Predictions of a model fitted to DFT for possibly hypothetical materials (not calculations).

Crystal, Symmetry, Method, Remark, Estimated minimum vertical band gap in the presence of SOC [eV]
SrHgAl₂Br₈, I2₁2₁2₁, ML-r²SCAN+rVV10, -, 3.31
Cs₆PaRu₂O₂F₁₃, Pnna, ML-r²SCAN, -, 0.82
KTeO₂F, P2₁/m, ML-r²SCAN+rVV10, -, 3.94
Cs₃TlTh₂Te₆, C2/m, ML-r²SCAN+rVV10, -, 1.40
Li10SiHgTe6S2, R3m, ML-GW (G0W0@r²SCAN), -, 2.41
Fr₁₅K₆Rb₄Sb₁₀Au₅, P-3m1, ML-HSE, -, 1.12
Ag₂In₂Te₃S, C2, ML-r²SCAN+rVV10, -, 0.48
Ba12BiSb4PI6, C2/m, ML-r²SCAN+rVV10, -, 0.64
K₄Na₂ZnCuB₁₀O₂₀, P2₁/c, ML-HSE, -, 4.44
ErBi₂O₄F, P4/mmm, ML-GW (G0W0@r²SCAN), 4f levels left out, 3.07
Cs₂SnMo₃O₁₂, C2/c, ML-HSE, -, 5.19
ordered Hg₀.₅Cd₀.₅Se, I-42d, ML-HSE, -, 0.48
HgGeF₅, P-1, ML-r²SCAN+rVV10, -, 3.15
Y₂MgN₂I₂, I4/mmm, ML-HSE, -, 2.20
Ge3SeS5, P31m, ML-r²SCAN+rVV10, -, 0.93
NiSnP2O7, P4mm, ML-HSE, -, 4.32
RbDy(SeO₄)₂, Aem2, ML-HSE, 4f levels left out, 5.80
LiHg₂O₂Cl, P6₂22, ML-r²SCAN, -, 2.23
Ag₂HgSiTe₃S, Cm, ML-HSE, -, 0.93
FeSe₂I₂, C2/m, ML-r²SCAN+rVV10, -, 0.71
AsO₂F, Cc, ML-r²SCAN, -, 2.95
Ca₄Sb₂IBr, I4mm, ML-r²SCAN+rVV10, -, 1.38
CsRbHf₂Se₆, P-1, ML-r²SCAN+rVV10, -, 1.43
Cs2Ba3Cl8, C2/m, ML-r²SCAN+rVV10, -, 5.52
ordered AgTe₀.₅S₁.₅, Cmc2₁, ML-HSE, -, 2.36
Tl2Te2O5, P21/c, ML-HSE, -, 3.37
Cs₆Ba₆PbBr₁₁Cl₉, Cc, ML-r²SCAN+rVV10, -, 3.80
Ag₂OsF₆, P-62m, ML-r²SCAN, -, 0.77
YC₂IO₆, C2/c, ML-HSE, -, 4.17
Rb₆Sn₂S₇, P2₁2₁2₁, ML-r²SCAN+rVV10, -, 2.65
CdPtTeO6, P312, ML-HSE, -, 3.35
BaHfSe₃, Pnma, ML-HSE, -, 0.99